Estimated by a model fitted to DFT

crystal  symmetry  case  theory  result
4H-SiC  -  magnesium–boron complex (Mg(Si)–B(Si))  ML-hybrid DFT (HSE06)  binding energy (positive if they attract) (B_Si(-1) + Mg_Si(-2) → B_Si–Mg_Si(-3)) -0.86 eV
bixbyite In2O3  -  tantalum–tantalum complex (Ta(In)–Ta(In))  ML-predicted hybrid DFT (HSE06)  binding energy (positive if they attract) (between neutral defects) -1.13 eV
α-Al2O3  R-3c  N on O's site next to Sn on Al's site  ML-hybrid DFT (HSE06)  binding energy (positive if they attract) (N_O(-1) + Sn_Al(-1) → N_O–Sn_Al(-2)) -0.38 eV
beta-Ga2O3  C2/m  chlorine–beryllium complex (Cl(i)–Be(Ga))  ML-hybrid DFT (HSE06)  binding energy (positive if they attract) (Be_Ga(0) + Cl_i(+1) → Be_Ga–Cl_i(+1)) 1.03 eV